Surrogate-model predictions

Crystal & Functional & Remark & Interface separation energy [J/m^2] \\
\hline
P21/m TaSe3(001) on P61 In2Se3(10-10) & estimated r2SCAN+rVV10 & this method failed a lab check: work of separation & 0.3 \\
C2/m NbSb2(10-1) on I4/mmm NbGa3(101) & estimated r2SCAN+rVV10 & - & 2.5 \\
Pm-3m TiRu (111) on Pbam Ca$_2$SnO$_4$ (010) & estimated r2SCAN+rVV10 & this method failed a lab check: work of separation & 3.3 \\
I-42d ZnGeAs$_2$ (110) on Cc Ga$_2$Se$_3$ (010) & estimated r2SCAN+rVV10 & - & 1.3 \\